Machine-learning estimates, not calculations

Compound, Space group, Case, Method, Result
monoclinic ZrO2, -, first-neighbour pair formed by a single In atom replacing Zr and Sr substituting for Zr, ML-HSE06, pair binding energy (In_Zr(-1) + Sr_Zr(0) → In_Zr–Sr_Zr(-1)) 0.7 eV
wurtzite AlN, -, Sc substituting for Al paired with the Mn interstitial at nearest-neighbour distance, ML-HSE06, binding energy of the pair in charge state +2 0.29 eV
cubic Y2O3, Ia-3, Ca atom occupying an Y site next to interstitial Cl, surrogate HSE06, "energy lowering upon pairing, Ca_Y(-1) + Cl_i(0) → Ca_Y–Cl_i(-1) 0.36 eV"
polar orthorhombic HfO2, -, Si_Hf-Cr_i pair, ML-HSE06, charge-conserving binding energy for Si_Hf(0) + Cr_i(+1) → Si_Hf–Cr_i(+1) 1.31 eV
CaF2, Fm-3m, Mg-on-Ca substitution and the Ti_Ca substitutional defect side by side, surrogate HSE06, fixed-charge binding energy for Mg_Ca(0) + Ti_Ca(+1) → Mg_Ca–Ti_Ca(+1) 0.2 eV
wurtzite GaN, -, Y on Ga's site next to interstitial Ga, ML-predicted HSE06, binding energy of the neutral pair 0.36 eV
α-quartz SiO2, -, strontium on the silicon site next to yttrium substituting for silicon, estimated HSE06, "energy lowering upon pairing, Sr_Si(0) + Y_Si(-1) → Sr_Si–Y_Si(-1) 1.78 eV"
zinc-blende GaAs, F-43m, native arsenic interstitial paired with a vanadium interstitial defect, surrogate HSE06, binding energy (positive if they attract) (between neutral defects) 1.7 eV
alpha-Al2O3, R-3c, Ge occupying one Al site paired with one Ta atom in place of a host Al atom at nearest-neighbour distance, ML-HSE06, binding energy (positive if they attract) (Ge_Al(-1) + Ta_Al(-2) → Ge_Al–Ta_Al(-3)) 1.01 eV
wurtzite ZnO, -, Be occupying one Zn site as a nearest neighbour of Fe substituting for Zn, ML-estimated HSE06, binding energy for all-neutral constituents 0.07 eV
germanium, -, single Cl atom replacing Ge and a single C atom replacing Ge on neighbouring sites, ML-predicted HSE06, equilibrium binding energy at the conduction band's bottom 0.89 eV
4H-SiC, P63mc, B on Si's site next to Ru on C's site, ML-estimated HSE06, charge-neutral pair binding energy 3.8 eV